Surrogate-model predictions

We ran ML-hybrid DFT (HSE06) on the complex formed by copper in an interstitial position and vanadium in an interstitial position in monoclinic HfO2 and found that its association energy (energy released on pairing) for (Cu(i)–vanadium(i))^{•••••} from Cu(i)^{••} + vanadium(i)^{•••} is -1.02 eV.

When a Li(Al)-H(i) pair in α-Al2O3 in #167 is calculated with ML-predicted hybrid DFT (HSE06), the association energy (energy released on pairing) for (Li(Al)–H(i))′′′ from Li(Al)′′ + H(i)′ is -0.65 eV.

When a Sc(Al)-Sn(Al) pair in wurtzite AlN in #186 is calculated with ML-estimated hybrid DFT (HSE06), the association energy (energy released on pairing) for (Sc(Al)–Sn(Al))^{•} from Sc(Al)^{×} + Sn(Al)^{•} is -0.02 eV.

When Be on In's site next to a vacancy of In in InGaZnO4 in P2/m (an ordered alloy) is calculated with surrogate hybrid DFT (HSE06), the association energy (energy released on pairing) for p-type limit, EF = Ev is 1.27 eV.

When a Cd(Zr)-V(O) pair in HfZrO4 in #7 (chemically ordered alloy) is calculated with ML-estimated hybrid DFT (HSE06), the association energy (energy released on pairing) for (Cd(Zr)–V(O))^{••} from Cd(Zr)^{×} + V(O)^{••} is 1.14 eV.

When a Be(i)-Ni(i) pair in beta-Ga2O3 is calculated with estimated hybrid DFT (HSE06), the association energy (energy released on pairing) for Fermi level at the host's own trapped hole's level is -1.27 eV.

When a F(N)-Sb(Ga) pair in hexagonal GaN is calculated with ML-estimated hybrid DFT (HSE06), the association energy (energy released on pairing) for (F(N)–Sb(Ga))^{••••} from F(N)^{••} + Sb(Ga)^{••} is -2.12 eV.

When a N(C)-Sb(Si) pair in 4H-SiC in #186 is calculated with surrogate hybrid DFT (HSE06), the association energy (energy released on pairing) for (N(C)–Sb(Si))^{••} from N(C)^{•} + Sb(Si)^{•} is -0.71 eV.

We ran ML-predicted hybrid DFT (HSE06) on Se on Si's site next to interstitial Cr in diamond cubic Si in Fd-3m and found that its association energy (energy released on pairing) for neutral defects is 0.98 eV.

When a Nb(B)-Ti(B) pair in h-BN is calculated with surrogate hybrid DFT (HSE06), the association energy (energy released on pairing) for (Nb(B)–Ti(B))′′ from Nb(B)′ + Ti(B)′ is 1.07 eV.